{"formula": "La2RuAl3", "sg": "P63/mmc", "xc": "ML-r²SCAN", "bare plasma frequency ω_pl [eV]": 2.81}
{"formula": "Ga8NiAl2", "sg": "Immm", "xc": "ML-r²SCAN", "bare plasma frequency ω_pl [eV]": 6.80}